| formula | functional | remark | n-type Schottky barrier [eV] |
|---|---|---|---|
| bixbyite Ga2O3(110) covered by CaF2-type NiSi2(110) | ML-r2SCAN+rVV10 with HSE06 band edges | this method failed a lab check | 0.43 |
| B1 LiF(100) covered by face-centered cubic Pd(100) | ML-r2SCAN+rVV10 with HSE06 band edges | this method failed a lab check | 5.58 |
| M'-type GdTaO4(001) covered by tetragonal Nb3Si(100) | ML-r2SCAN+rVV10 with HSE06 band edges | this method failed a lab check; 4f levels left out | 1.24 |
| cubic Ca3SnO(110) covered by cubic Ca(100) | ML-r2SCAN+rVV10 with HSE06 band edges | this method failed a lab check | 0.29 |
| hexagonal CdSe(11-20) covered by cubic HfB12(111) | ML-r2SCAN+rVV10 with HSE06 band edges | this method failed a lab check | -0.18 |
| monoclinic Nb2O5(001) covered by tetragonal TiAl3(112) | ML-r2SCAN+rVV10 with HSE06 band edges | this method failed a lab check | 0.34 |
| cubic SrO(100) covered by anti-ThCr2Si2-type Gd2BiO2(001) | ML-r2SCAN+rVV10 with HSE06 band edges | this method failed a lab check; 4f levels left out | 1.21 |
| orthorhombic BaSiN2(010) covered by C15 PrPt2(110) | ML-r2SCAN+rVV10 with HSE06 band edges | this method failed a lab check; 4f levels left out | 2.21 |